Estimated by a model fitted to DFT

Calculations on O on P's site next to interstitial Na in ZB InP with estimated HSE06 yield a binding energy (positive if they attract) (O_P(0) + Na_i(+1) → O_P–Na_i(+1)) of 0.22 eV.

With estimated HSE06, we obtain for the Si-on-Zn substitution paired with the C-on-Zn substitution at nearest-neighbour distance in wurtzite ZnO (remark: shallow levels aren't counted) a +4/+2 charge-state transition energy above the VBM of 1.44 eV.

Calculations on the Au_C-S_C complex in 4H-SiC with ML-estimated HSE06 (remark: shallow levels aren't counted) yield a location of ε(+3/+2) above the valence band edge of 0.14 eV.

Calculations on the S_O substitutional defect in the first coordination shell of one Sn atom in place of a host Al atom in alpha-Al2O3 (R-3c) with estimated HSE06 (remark: shallow levels aren't counted) yield a +1/-1 ionization level above the VBM of 5.74 eV.

With surrogate HSE06, we obtain for chlorine substituting for arsenic next to copper in place of one gallium atom in zinc-blende GaAs (F-43m) a binding energy (positive if they attract) (Fermi level at the conduction band's bottom) of 1.12 eV.

With ML-predicted HSE06, we obtain for one F atom in place of a host O atom with a single Hf atom replacing Sn as its nearest neighbour in rutile SnO2 a E_B (neutral) of 0.15 eV.

With surrogate HSE06, we obtain for interstitial Fe next to interstitial O in β-Si3N4 (remark: shallow levels aren't counted) a distance of the +2/+1 level below the conduction band of 5.24 eV.

With ML-predicted r2SCAN, we obtain for Mn on C moving with a neighbouring V_C [-1] in C (Fd-3m) (diamond-cubic) an energy barrier for diffusion (excluding formation) of 7.14 eV.

With ML-estimated HSE06, we obtain for Hf atom at an interstitial site, q = +2 in CdTe (zinc-blende) a rate-limiting migration barrier of 1.25 eV.

With ML-predicted HSE06, we obtain for one C atom in an interstitial position next to interstitial Li in diamond cubic Si (Fd-3m) (remark: shallow levels aren't counted) a transition level below conduction band (0/-1) of 0.09 eV.

With ML-HSE06, we obtain for the B_N-Sr_B pair in bulk hexagonal BN a binding energy of the pair in charge state -2 of -0.07 eV.

Calculations on B on Ge's site next to Pt on Ge's site in zinc-blende SiGe (F-43m) (an ordered alloy) with estimated HSE06 (remark: shallow levels aren't counted) yield a thermodynamic charge transition level (-1/-2) from the valence band of 0.9 eV.

Calculations on Pt in interstitial configuration with charge +1 in hexagonal La2O3 with ML-estimated r2SCAN yield a migration energy of 1.19 eV.

With ML-estimated HSE06, we obtain for W occupying one Zr site and Si substituting for Zr side by side in monoclinic ZrO2 (P21/c) (remark: shallow levels aren't counted) a +3/+2 thermodynamic level (from VBM) of 0.34 eV.

With estimated HSE06, we obtain for W at a Hf site next to a Na_i interstitial in polar orthorhombic HfO2 (Pca21) a binding energy for W_Hf(0) + Na_i(+1) → W_Hf–Na_i(+1) of 0.19 eV.

Calculations on Ti on the Y sublattice as a nearest neighbour of substitutional S on the O site in bixbyite Y2O3 with ML-predicted HSE06 yield a binding energy for S_O(0) + Ti_Y(-1) → S_O–Ti_Y(-1) of 0.88 eV.

With estimated HSE06, we obtain for an extra Li atom between lattice sites directly beside the Na-on-Cu substitution in Cu2O (Pn-3m) a complex binding energy with E_F at mid-gap of 0.14 eV.

With estimated HSE06, we obtain for the K_i-Ni_i pair in bulk 2H-WSe2 a binding energy of the neutral pair of -0.03 eV.

Calculations on K substituting for In paired with Si on the In site in CuAu-I ordered InGaAs2 (P-4m2) (an ordered alloy) with ML-estimated HSE06 yield a binding energy (positive if they attract) (K_In(-1) + Si_In(+1) → K_In–Si_In(0)) of 0.71 eV.

With estimated HSE06, we obtain for a single Si atom replacing Al in the first coordination shell of Mo on the Al sublattice in wurtzite AlN a binding energy (positive if they attract) (Mo_Al(-1) + Si_Al(+1) → Mo_Al–Si_Al(0)) of 0.74 eV.

With surrogate r2SCAN, we obtain for diffusing Cr interstitials carrying total charge +1 in bixbyite In2O3 a long-range migration barrier of 0.75 eV.

Calculations on the Na_Ge-H_i pair in rutile GeO2 with ML-HSE06 yield a binding energy (positive if they attract) (Na_Ge(0) + H_i(+1) → Na_Ge–H_i(+1)) of 1 eV.

Calculations on Sr at a site normally held by Ga and an interstitial Be atom on neighbouring sites in beta-Ga2O3 (C2/m) with estimated HSE06 yield a binding energy (positive if they attract) (between neutral defects) of 4.19 eV.

Calculations on a nearest-neighbor pair of silicon on the molybdenum site and silicon substituting for molybdenum in bulk 2H-MoS2 with surrogate HSE06 (remark: shallow levels aren't counted) yield an energy of the 0/-1 transition above the valence band top of 0.2 eV.

Calculations on the Be interstitial [+2] in CaF2 (fluorite-type) with ML-HSE06 yield a long-range migration barrier of 0.96 eV.

With ML-predicted HSE06, we obtain for Ga in place of one Zr atom next to In replacing a Zr atom in HfZrO4 (Pc) (an ordered alloy) (remark: shallow levels aren't counted) a transition level below conduction band (-2/-4) of 0.12 eV.

Calculations on the interstitial P atom with charge 0 in ZnTe (F-43m) (zinc-blende) with ML-predicted HSE06 yield a migration barrier of 0.6 eV.

Calculations on the H_i defect with a vacancy left by a missing Si atom as its nearest neighbour in α-quartz SiO2 with surrogate HSE06 (remark: shallow levels aren't counted) yield a -1/-2 thermodynamic level (from VBM) of 4.89 eV.

Calculations on the first-neighbour pair formed by the K-on-Zn substitution and a single Nb atom replacing Zn in zinc-blende ZnSe with surrogate HSE06 yield a reaction energy gain for K_Zn(-1) + Nb_Zn(+1) → K_Zn–Nb_Zn(0) of 0.47 eV.

With ML-HSE06, we obtain for the C_As-O_As complex in c-BAs a binding energy (positive if they attract) (C_As(-1) + O_As(-1) → C_As–O_As(-2)) of -0.05 eV.

With ML-HSE06, we obtain for the Ca_Ti-Ta_Ti pair in tetragonal SrTiO3 (I4/mcm) a binding energy of the complex formed via Ca_Ti(-2) + Ta_Ti(+1) → Ca_Ti–Ta_Ti(-1) of -0.02 eV.

Calculations on the nearest-neighbour pair of interstitial Li and a single Cl atom replacing N in wurtzite GaN with estimated HSE06 yield a binding energy with the Fermi level at the valence band's top of -0.85 eV.